Machine-learning estimates, not calculations

cubic CeO2, F-Li pair (F(O)–Li(i)) / ML-predicted hybrid DFT (HSE06) / binding energy of the complex (isolated defects minus complex) for Fermi energy at mid-gap -0.01 eV
fcc Ir, V(Ir)-mediated In(Ir) diffusion / estimated DFT (r2SCAN) / migration barrier 2.69 eV